CaRhAl (Pbcm) by ML-DFT (r2SCAN) => Drude plasma frequency 3.4 eV
two-layer ZrBr slab by ML-r2SCAN+rVV10 (remark: this method failed a lab check) => interfacial work of separation 0.28 J/m^2
two-layer FeOCl slab by ML-r2SCAN+rVV10 (remark: this method failed a lab check) => interfacial work of separation 0.22 J/m^2
amorphous SiO2/HfO2 stack with a layer of vanadium oxide at a cation areal density of 3.6×10¹⁴ cm⁻² by ML-DFT (r2SCAN) (remark: a learned potential made the glass; this method failed a lab check; the HfO2 is largely crystalline) => V_t shift -0.23 V
tetragonal NdZnPO (P4/nmm), Zn vacancy (V_Zn), at the allowed chemical potentials that minimize its formation energy by ML-r2SCAN with HSE06 band edges (remark: further charges may be stable) => E_form (E_F at midgap) 0.5 eV
amorphous C80Ga20 oxide by ML-DFT (r2SCAN) (remark: a learned potential made the glass) => zero-frequency dielectric constant 5.1
Pm-3m TmMg(110) on Pnma GeS(100) by ML-r2SCAN+rVV10 with HSE06 band edges (remark: this method failed a lab check; 4f levels left out) => Schottky barrier height for electrons 0.6 eV
amorphous SiO2/HfO2 stack with an oxide layer whose cations are 50% gadolinium and 50% sodium by ML-DFT (r2SCAN) (remark: a learned potential made the glass; this method failed a lab check; the HfO2 is largely crystalline) => V_t shift -1.10 V